Estimates, from a fitted model

Each compound, then its ML-estimated elastic constant c11 [GPa]
LiS4Ag7 | 76
Mg3In2Si3O12 | 260
Na9Rh2Cl15 | 33
Fm-3m HfTe | 150
PbF0.6Br1.4 | 58
BaNiSi3 | 150
HfAlCo10Ir3 | 290
CoTe | 140
Mg3Y | 70
Mg3Al2Ge3O12 | 270
Ta0.8W0.2 | 310
SmGa2Ni | 160
BaInSb2OF13 | 53
Ti2Ag | 180
ReSb2 | 220
Na7La3Co2Se10 | 59
Cr2O8Zr | 110
EuV0.95Nb0.05O3 (Pm-3m, No. 221) | 310
Al0.48Sc0.52N | 320
KI0.92Mg0.08 | 25
CaGa3 | 90
Mo3Mg7 | 130
Hg5Ag6 | 90
Co0.49Pt0.51 | 390